Output of a DFT surrogate (not calculations)

- InAlTeO6 [P-31c, no. 163], at 300 K: ML-r2SCAN lattice thermal conductivity without isotope scattering 15.9 W m⁻¹ K⁻¹
- Pb2Bi2Se5 [P-1, no. 2], at 300 K: ML-r²SCAN+rVV10 lattice thermal conductivity without isotope scattering 0.72 W m⁻¹ K⁻¹
- Ba3FeRhS6 [R-3c, no. 167], at 300 K: ML-r²SCAN+U lattice thermal conductivity without isotope scattering 2.16 W m⁻¹ K⁻¹
- GaIn5Te8 [P-42m], temperature: 300: ML-r²SCAN+rVV10 average LTC at room temperature excluding isotope scattering, from r2SCAN Boltzmann transport calculations 1.91 W m⁻¹ K⁻¹
- CuAl2AsSe2 [I-4m2, no. 119]: ML-r²SCAN+rVV10 average LTC at room temperature excluding isotope scattering, from r2SCAN Boltzmann transport calculations 9.0 W m⁻¹ K⁻¹
- BaCa4Mn2Sb4 [P4/ncc], at 300 K: ML-r2SCAN lattice thermal conductivity without isotope scattering 2.02 W m⁻¹ K⁻¹
- BaSnI4 [C2/m, no. 12], temperature: 300: ML-r²SCAN+rVV10 average LTC at room temperature excluding isotope scattering, from r2SCAN Boltzmann transport calculations 0.55 W m⁻¹ K⁻¹
- FrEuI3 [Cmcm, no. 63]: ML-r²SCAN+rVV10 average LTC at room temperature excluding isotope scattering, from r2SCAN Boltzmann transport calculations 0.45 W m⁻¹ K⁻¹
- CdSnSi2O6 [Cmcm], at 300 K: ML-r2SCAN lattice thermal conductivity without isotope scattering 3.00 W m⁻¹ K⁻¹
- SrSb [P2_12_12_1, no. 19], temperature: 300: ML-r2SCAN average LTC at room temperature excluding isotope scattering, from r2SCAN Boltzmann transport calculations 1.31 W m⁻¹ K⁻¹
- Ac4Be3O9 [R3, no. 146], at 300 K: ML-r2SCAN lattice thermal conductivity without isotope scattering 1.31 W m⁻¹ K⁻¹
- NaMnAs [P4/nmm], at 300 K: ML-r2SCAN lattice thermal conductivity without isotope scattering 4.5 W m⁻¹ K⁻¹
- NaTbF4 [P3], temperature: 300: ML-r2SCAN average LTC at room temperature excluding isotope scattering, from r2SCAN Boltzmann transport calculations 2.24 W m⁻¹ K⁻¹
- C4H10Cl4S2Te [P21], at 300 K: ML-r²SCAN+rVV10 lattice thermal conductivity without isotope scattering 0.76 W m⁻¹ K⁻¹
- Ba5V3Se8S4Cl [P2/c, no. 13], at 300 K: ML-r2SCAN lattice thermal conductivity without isotope scattering 0.50 W m⁻¹ K⁻¹
- GaGeSe [R-3m]: ML-r²SCAN+rVV10 average LTC at room temperature excluding isotope scattering, from r2SCAN Boltzmann transport calculations 17.0 W m⁻¹ K⁻¹
- SrCuInTe3 [P2_1/m, no. 11], at 300 K: ML-r²SCAN+rVV10 lattice thermal conductivity without isotope scattering 1.03 W m⁻¹ K⁻¹
- Sn3BN5 [Pbam, no. 55], at 300 K: ML-r2SCAN lattice thermal conductivity without isotope scattering 16.1 W m⁻¹ K⁻¹
- Al2SiTe [I-42d, no. 122], temperature: 300: ML-r²SCAN+rVV10 average LTC at room temperature excluding isotope scattering, from r2SCAN Boltzmann transport calculations 17.7 W m⁻¹ K⁻¹
- SrCeO2Br [Cmc2_1, no. 36], at 300 K: ML-r²SCAN+U lattice thermal conductivity without isotope scattering 2.52 W m⁻¹ K⁻¹
- Al12Ag4P8Se7S [P21/c], at 300 K: ML-r2SCAN lattice thermal conductivity without isotope scattering 1.39 W m⁻¹ K⁻¹
- TiWFe4Al2 [I4_1/amd, no. 141]: ML-r2SCAN average LTC at room temperature excluding isotope scattering, from r2SCAN Boltzmann transport calculations 41 W m⁻¹ K⁻¹
- Au2MgSiSeS3 [Cm, no. 8], at 300 K: ML-r2SCAN lattice thermal conductivity without isotope scattering 1.17 W m⁻¹ K⁻¹
- Sc2Se2Te [Immm, no. 71], at 300 K: ML-r2SCAN lattice thermal conductivity without isotope scattering 6.0 W m⁻¹ K⁻¹
- MgTi(BO3)2 [R-3, no. 148], at 300 K: ML-r2SCAN lattice thermal conductivity without isotope scattering 13.7 W m⁻¹ K⁻¹
- BaCa2Cl6 [P-31m, no. 162], temperature: 300: ML-r²SCAN+rVV10 average LTC at room temperature excluding isotope scattering, from r2SCAN Boltzmann transport calculations 1.20 W m⁻¹ K⁻¹
- Th4NpS10 [I4/m, no. 87]: ML-r2SCAN average LTC at room temperature excluding isotope scattering, from r2SCAN Boltzmann transport calculations 3.9 W m⁻¹ K⁻¹
- Dy2O2S [P-3m1, no. 164], temperature: 300: ML-r2SCAN average LTC at room temperature excluding isotope scattering, from r2SCAN Boltzmann transport calculations 16.7 W m⁻¹ K⁻¹
- Tm3Lu2BiS9 [Pmm2, no. 25], at 300 K: ML-r2SCAN lattice thermal conductivity without isotope scattering 2.73 W m⁻¹ K⁻¹
- Mn3(TeO3)2Br2 [C2/m, no. 12], at 300 K: ML-r²SCAN+rVV10 lattice thermal conductivity without isotope scattering 1.76 W m⁻¹ K⁻¹
- Li2HgIn2S5 [Cm], at 300 K: ML-r2SCAN lattice thermal conductivity without isotope scattering 1.87 W m⁻¹ K⁻¹
- Cs2Mg(SCN)4·2H2O [C2/c, no. 15]: ML-r²SCAN+rVV10 average LTC at room temperature excluding isotope scattering, from r2SCAN Boltzmann transport calculations 0.74 W m⁻¹ K⁻¹